Estimates, from a fitted model

Columns: ML-estimated shear modulus [GPa]; ML-estimated formation energy [eV/atom]; ML-estimated Debye temperature θ_D [kelvin]; ML-estimated bulk modulus [gigapascals]; ML-estimated average volume per atom [Å³]
platinum(IV) bromide = 8 -0.36 126 16.3 28.3
Ca<sub>4</sub>Sb<sub>2</sub>Sn = 23 -1.0 238 40.6 31.0
cesium magnesium fluoride = 27 -3.6 324 44.4 16.58
BaRuSe<sub>3</sub> = 21 -1.1 198 58 24.2
AlInTi3 = 58 -0.30 382 105 17.91
YN2 = 80 -1.1 512 160 12.13
Sc3Os4Co = 79 -0.42 310 224 15.81
AlCMo = 120 -0.29 564 196 12.10
InCuPbSe3 = 17 -0.50 173 35.5 25.5
Co3Te2 = 30 -0.14 238 62 17.31
Al2CoS4 = 36 -1.2 391 67 18.24
Fe(ClO3)3 = 13 -0.30 266 22.8 14.56
Nb3.6Ge0.4 = 64 -0.15 305 180 17.77
Co<sub>7</sub>Re<sub>3</sub>B<sub>2</sub> = 130 -0.15 423 304 10.74
Y<sub>3</sub>HfN<sub>4</sub> = 150 -2.0 573 198 13.39
Ni<sub>0.6</sub>Cu<sub>0.4</sub> = 68 -0.02 410 168 11.22
Mn<sub>2.43</sub>Fe<sub>0.47</sub>Ca<sub>0.12</sub>Ga<sub>0.3564</sub>Al<sub>1.6236</sub>Si<sub>3</sub>O<sub>12</sub> = 90 -2.9 708 177 9.92
Sc<sub>2</sub>ZnO<sub>4</sub> = 78 -3.3 600 173 11.83
Mn<sub>2.43</sub>Fe<sub>0.47</sub>Sr<sub>0.12</sub>Al<sub>1.68</sub>Ga<sub>0.3</sub>Si<sub>3</sub>O<sub>12</sub> = 90 -2.9 705 177 9.94
Ta<sub>0.8</sub>Hf<sub>0.2</sub>C<sub>0.99</sub> = 220 -0.8 585 320 11.21
Zr<sub>0.02</sub>Hf<sub>0.98</sub> = 55 -0.07 245 110 22.4
La<sub>4</sub>P<sub>2</sub>Sn = 32 -1.3 232 67 28.9
Sc<sub>0.7</sub>Zr<sub>0.3</sub> = 31 -0.11 318 64 24.2
ZnTeH<sub>4</sub>O<sub>6</sub> [C2/c, No. 15] = 27 -1.2 385 52 9.41
V0.9Hf0.1P2 = 120 -0.66 663 162 13.86
Ta4FeC3 = 140 -0.55 423 279 12.11
Al<sub>16</sub>Cu<sub>2</sub>W = 53 -0.13 445 99 16.09
Pd<sub>4</sub>Sb<sub>9.2</sub>Ge<sub>2.8</sub> = 30 -0.30 208 82 23.0
CNdNi3 = 54 -0.37 301 144 13.08
Tb<sub>3</sub>N<sub>2</sub> [Pnma, No. 62] = 55 -1.5 330 113 18.35
Rb<sub>4</sub>Be<sub>4</sub>TcF<sub>16</sub> = 15 -3.2 282 25.9 14.95
Na<sub>3</sub>Ni<sub>2</sub>Br<sub>7</sub> [I4/mmm, No. 139] = 9 -1.2 169 19.2 26.1